None of the values below was calculated or measured; each is a machine-learned estimate of what the named method would yield. Some random noise has been added.

Based on ML-predicted r2SCAN, the energy of segregation (dopant at the optimal interface site minus dopant in the semiconductor) for an interstitial Cr atom at the interface between V5Si3 and SiGe(001) (remark: an idealized interface) is estimated at -3.0 eV.
If you need the bulk-to-interface transfer energy (dopant energy at the best interface site minus that in the semiconductor) for a substitutional S atom at the boundary between Si(110) and a film of Be (remark: an idealized interface), ML-predicted r2SCAN gives -2.4 eV.
The ML-predicted r2SCAN functional places the interfacial segregation energy (energy at the preferred interface site, taking the semiconductor interior as zero) for the Ge_Si substitutional defect at the ZrVSi (relaxed from COD 9008332)/Si(001) interface (remark: an idealized interface) at about -0.1 eV.
The entry for an extra W atom between lattice sites at the plane of contact between TiCu and Ge(001) (remark: an idealized interface) records the ML-predicted r2SCAN segregation energy (final minus initial energy as the dopant leaves the semiconductor interior for the best interface site) as about -4.05 eV.
This section concerns the Ag_i defect at the interface between Cr (bcc) and Si(111) (remark: an idealized interface), whose interfacial segregation energy in ML-predicted r2SCAN is -1.59 eV.
As for substitutional B at the Si(001) face beneath a layer of HfNi2Si2 (remark: an idealized interface), the interface segregation energy with ML-predicted r2SCAN comes out at about -0.4 eV.
For Sn substituting for Si at the interface of YGa2 on Si(111) (remark: an idealized interface), the interface segregation energy expected from ML-predicted r2SCAN is -0.20 eV.
For the Ti_i defect at the SiGe(001) face beneath a layer of MnSi (remark: an idealized interface), the ML-predicted r2SCAN interface segregation energy (referenced to the dopant inside the semiconductor, negative if the best interface site attracts it) is about -2.02 eV.
With the ML-predicted r2SCAN functional, the interface segregation energy (referenced to the dopant inside the semiconductor, negative if the best interface site attracts it) for the Sc_i defect at the interface of Si(001) with an overlayer of TiAl (remark: an idealized interface) works out to about -2.9 eV.
